These calculated values have been blurred a little, so none is exact

polar orthorhombic HfO2, nearest-neighbor pair of a Ta_Hf substitution and nitrogen in place of one oxygen atom
functional: approximate HSE06
remark: some electrons of N_O–Ta_Hf(-3) may be the host's own; some electrons of N_O–Ta_Hf(-4) may be the host's own
transition level above valence band (-3/-4): 5.56 eV